Estimates, from a fitted model

For each compound: ML-estimated band gap E_g [eV]; ML-estimated high-frequency dielectric constant; ML-estimated melting temperature [kelvins]
Pt0.97S1.9O0.1 = 0.93 14.5 1235
K1 Nb3 S10 Sr2 = 1.55 7.3 1323
In0.08Ga0.92As0.9P0.1 = 1.43 10.7 1320
Ag1.92Na0.08O (Pn-3m) = 1.73 5.7 1035
Bi1 La1 O8 V2 = 2.62 4.82 1465
Ag1 O8 P2 V1 = 2.04 3.69 1017
B2 Br3 H5 O1 Si1 = 5.10 2.89 384
Cd0.03Ca0.97Se (Fm-3m) = 4.08 4.98 2283
LiGdSe2 (R-3m) = 2.71 6.2 1651
As2 Ca3 = 1.56 7.3 1797
Os0.25Ru0.75O2 = 0.39 14.8 1718
Ba1 Ga2 S6 Sn1 = 2.88 5.2 1281
Cs3 P1 = 1.05 6.6 752
Ag2 Ge1 O3 (C2/m) = 2.03 4.35 1012
C0.62N0.38 = 4.51 3.47 598
Li1 S6 Ta2 Yb1 = 0.70 10.7 1567